Estimated by a model fitted to DFT

| crystal | functional | remark | ideal work of separation (W_sep) [J/m²] |
|---|---|---|---|
| Fm-3m Au(111) on Cmc21 K2Se3(100) | ML-estimated r²SCAN+rVV10 | this method failed a lab check: work of separation | 0.84 |